# Surrogate-model predictions for materials that may not exist

Sr2Li4V3PtAu2 [R3m] by ML-r²SCAN+rVV10 => plasma frequency 2.06 eV
TlCsBrCl [Pm-3m, No. 221] by ML-r²SCAN+rVV10 (remark: without LO-TO splitting) => highest zone-center phonon frequency 119 cm-1
Ni21In4Ti3Y48 [R-3m, No. 166] by ML-r²SCAN => estimated band gap 0.00 eV
Co3Hf/a-ZrO2 interface, interfacial oxygen 4.5 nm⁻² by ML-r²SCAN (remark: a learned potential made the glass; this method failed a lab check) => effective work function 4.08 eV
ErAu2/Ge(111) Schottky contact by ML-r²SCAN => interface energy 0.51 J/m²
non-crystalline B0.6Si0.21Mg0.19O1.51 by ML-r²SCAN (remark: a learned potential made the glass) => static dielectric constant 4.66
SbTc/a-Al2O3 interface by ML-r²SCAN (remark: a learned potential made the glass; this method failed a lab check) => effective work function 4.64 eV
SnIn2MgP4 [I-42m, No. 121], H interstitial by an ML model of the study of a defect (r²SCAN+rVV10, against HSE06's band edges) (remark: further charges may be stable) => defect's formation energy in mid-gap, under the growth that favours it 1.41 eV